Learned estimates of DFT results for known or invented materials

ML-HSE06 predicts that WTiTeSeS2 (P3m1, #156) has an estimated bandgap of 0.0 eV.

ML-r2SCAN predicts that LaO2 (Fm-3m, #225) has a ΔHf of -3.1 eV atom⁻¹.